{"compound": "La2WPtGa4", "space_group": "Amm2", "method": "ML-r²SCAN", "estimated band gap [eV]": 0.0}
{"compound": "Rh2Zr3Hf8N3O2", "space_group": "P4/mmm", "method": "ML-r²SCAN", "estimated band gap [eV]": 0.0}
{"compound": "W3SiSe4S4", "space_group": "I422", "method": "ML-r²SCAN+rVV10", "estimated band gap [eV]": 1.1}
{"compound": "Dy2Pt2Pb", "space_group": "I4/mmm", "method": "ML-r²SCAN", "remark": "4f levels left out", "estimated band gap [eV]": 0.0}
{"compound": "GeTe5O11", "space_group": "Ama2", "method": "ML-r²SCAN", "estimated band gap [eV]": 3.2}
{"compound": "CaCo3P8O24", "space_group": "C2", "method": "ML-r²SCAN+U", "estimated band gap [eV]": 3.7}
{"compound": "Sb3Te10W2S", "space_group": "P3m1", "method": "ML-r²SCAN+rVV10", "estimated band gap [eV]": 0.0}
{"compound": "CuRb2F3Cl", "space_group": "Immm", "method": "ML-r²SCAN+rVV10", "estimated band gap [eV]": 1.1}
{"compound": "Ag6Si2O7", "space_group": "P2/c", "method": "ML-r²SCAN", "estimated band gap [eV]": 0.6}
{"compound": "Ru2N4O15", "space_group": "C2221", "method": "ML-r²SCAN+rVV10", "estimated band gap [eV]": 0.7}
{"compound": "CaRhIrGa2", "space_group": "I-4m2", "method": "ML-r²SCAN", "estimated band gap [eV]": 0.0}
{"compound": "MnGe53", "space_group": "F-43m", "method": "ML-r²SCAN", "estimated band gap [eV]": 0.1}